Learned estimates of DFT results:

ML-r2SCAN predicts that orthorhombic La2PdNi4 intermetallic in Amm2, orthorhombic has a Ranganathan–Ostoja-Starzewski anisotropy index of 0.5.

ML-r2SCAN gives orthorhombic TaCrAl intermetallic in Amm2, orthorhombic a Ranganathan–Ostoja-Starzewski anisotropy index of 0.07.